Estimates, from a fitted model

# ML-estimated C44 [GPa]; ML-estimated Debye temperature θ_D [K]
LiMgSnI7: 8.4 128
titanium monofluoride: 46.3 423
Lu2FeY4Ge2: 44.2 268
ZnGe: 32.7 308
BAu [P6_3/mmc, #194]: 56 256
InAu0.198Se0.792: 18.5 172
Br0.3N1.7O6Sr: 16.1 290
Nb3.4Si0.6: 81 351
Ti0.9V0.1: 47.4 330
Mg0.2Sr0.8O: 62 453
Mn0.2Nb0.8: 33.8 319
Al0.8Fe0.8Co5.52W0.88: 142 449
AgAsF6: 6.6 177
K3RuBr6: 6.7 136
Nb0.51Mo0.49 [Im-3m, #229]: 57 365
TiMnCoO4: 64 511
TlHgF3: 9.5 152
KRbSO4: 11.8 294
Mn3Al2Tl4Si3S14: 15.9 221
Dy2Pt2O7: 94 403
TaTiV: 39.1 243
V2In: 94 395
YFeCo5Sn6: 59 337
rubidium copper trifluoride: 28.0 303
Al0.9Ti2.1O: 102 563
CsSn2I5: 7.9 108
Mn1.701Ni0.729Fe0.47Ca0.12Al1.98Si3O12: 97 729
LuNi2B1.75Cd0.25C: 59 365
Cu2.9492Al0.9088Be0.1278Rh0.0142: 85 353
CdAgGaS3: 18.4 233
CaZrV: 20.1 247
Al3Sn: 23.2 299